Estimated by a model fitted to DFT

Compound  Symmetry  System  Method  Result
Ni  -  Ru on Ni moving with a neighbouring V_Ni, fcc  surrogate r2SCAN  rate-limiting migration barrier 1.42 eV
hafnon, HfSiO4  -  N_int with charge -1  ML-predicted r2SCAN  migration energy 1.22 eV
Sc2O3  -  As_O–V_O pair, q = +1, bixbyite  ML-estimated r2SCAN  rate-limiting migration barrier 2.4 eV
AlN  P63mc  P_N with a neighbouring V_N carrying total charge +3, wurtzite  ML-predicted r2SCAN  migration barrier 3.39 eV